Machine-learning estimates, not calculations

Bi migration by the vacancy mechanism in SiC [P63mc] (4H, on C's site, paired with a vacancy of C, charge 0) was studied in ML-HSE, where its migration barrier equals 5.5 eV.
Within surrogate HSE, Re on Al's site next to Sb on Al's site in α-Al2O3 [R-3c] is found to have a complex binding energy for Re_Al⁰ + Sb_Al⁰ -> (Re_Al–Sb_Al)⁰ (energy released on pairing) of 0.77 eV.
Within ML-estimated HSE, Sr on Si's site next to interstitial H in α-quartz SiO2 [P3221] (remark: shallow levels aren't counted) is found to have an ε(−3/−1) − E_v of 7.52 eV.
The V_Si–N_i complex in Si was studied in ML-predicted HSE, where its complex binding energy for Fermi energy at the valence band edge (energy released on pairing) equals 2.38 eV.
The In_Hf–Te_O complex in monoclinic HfO2 [P21/c] was studied in ML-predicted HSE, where its complex binding energy for In_Hf⁻¹ + Te_O⁻¹ -> (In_Hf–Te_O)⁻² (energy released on pairing) equals 0.6 eV.
Within ML-predicted HSE, the F_N–Si_N complex in gallium nitride GaN is found to have a complex binding energy for F_N⁺² + Si_N⁺¹ -> (F_N–Si_N)⁺³ (energy released on pairing) of -0.43 eV.
Within ML-predicted HSE, the Be_C–Fe_i complex in diamond (C) is found to have a complex binding energy for Be_C⁰ + Fe_i⁺² -> (Be_C–Fe_i)⁺² (energy released on pairing) of 4.27 eV.
Migration of the Hf interstitial in bulk 2H-WS2 (q = +2) was studied in surrogate r²SCAN, where its migration barrier equals 1.56 eV.
The C_Zn–O_i complex in zinc-blende ZnS [F-43m] was studied in ML-HSE, where its complex binding energy for C_Zn⁺² + O_i⁰ -> (C_Zn–O_i)⁺² (energy released on pairing) equals 1.01 eV.
Within ML-predicted HSE, the B_In–C_As complex in CuAu-I ordered In0.5Ga0.5As [P-4m2] (compositionally ordered alloy) is found to have a complex binding energy for B_In⁰ + C_As⁻¹ -> (B_In–C_As)⁻¹ (energy released on pairing) of -0.46 eV.
Within ML-HSE, C migration by the vacancy mechanism in GeO2 [P42/mnm] (rutile, on O's site, paired with a vacancy of O, charge 0) is found to have a migration barrier of 2.83 eV.
Within ML-estimated HSE, Cl on O's site next to Si on O's site in bixbyite In2O3 [Ia-3] (remark: shallow levels aren't counted) is found to have an ε(+3/+5) − E_v of 1.55 eV.
A vacancy of Zn next to interstitial Fe in zinc-blende ZnSe [F-43m] was studied in ML-estimated HSE, where its complex binding energy for V_Zn⁻¹ + Fe_i⁺¹ -> (V_Zn–Fe_i)⁰ (energy released on pairing) equals 2.04 eV.
The S_O–W_Zr complex in monoclinic ZrO2 [P21/c] was studied in ML-predicted HSE (remark: shallow levels aren't counted), where its E_c − ε(+2/+4) equals 3.71 eV.
Within estimated HSE, Nb on W's site next to Ta on W's site in 2H-WSe2 [P63/mmc] (remark: shallow levels aren't counted) is found to have an E_c − ε(−2/−1) of 1.05 eV.
The N_Ge–Li_i complex in zinc-blende Si0.5Ge0.5 (compositionally ordered alloy) was studied in surrogate HSE, where its complex binding energy for N_Ge⁻¹ + Li_i⁺¹ -> (N_Ge–Li_i)⁰ (energy released on pairing) equals 1.01 eV.
The Mo_Ga–V_O complex in monoclinic Ga2O3 was studied in ML-estimated HSE, where its complex binding energy for Mo_Ga⁺³ + V_O⁺² -> (Mo_Ga–V_O)⁺⁵ (energy released on pairing) equals -1.85 eV.
Within surrogate HSE, As replacing N paired with a vanadium interstitial defect in β-Si3N4 (remark: shallow levels aren't counted) is found to have an ε(−2/−1) − E_v of 5.56 eV.
Within estimated HSE, the P_N–Se_N complex in Si2N2O [Cmc21] is found to have a complex binding energy for P_N⁺¹ + Se_N⁺¹ -> (P_N–Se_N)⁺² (energy released on pairing) of -0.36 eV.
Within surrogate HSE, the P_O–Si_Hf complex in ordered Hf0.5Zr0.5O2 [Pc] (compositionally ordered alloy) is found to have a complex binding energy for P_O⁺³ + Si_Hf⁰ -> (P_O–Si_Hf)⁺³ (energy released on pairing) of 2.71 eV.
The Mn_Sr–Sc_Ti complex in tetragonal SrTiO3 was studied in ML-estimated HSE (remark: shallow levels aren't counted), where its E_c − ε(−1/0) equals 2.17 eV.
Within ML-HSE, the Si_Ti–F_i complex in rutile TiO2 is found to have a complex binding energy for Si_Ti⁰ + F_i⁰ -> (Si_Ti–F_i)⁰ (energy released on pairing) of 0.16 eV.
The F_P–Cr_i complex in indium phosphide InP was studied in ML-predicted HSE, where its complex binding energy for F_P⁺¹ + Cr_i⁺¹ -> (F_P–Cr_i)⁺² (energy released on pairing) equals 0.57 eV.
Within surrogate r²SCAN, diffusion of B-site Zr via B vacancies in zinc-blende BAs (q = -2) is found to have a migration barrier of 3.88 eV.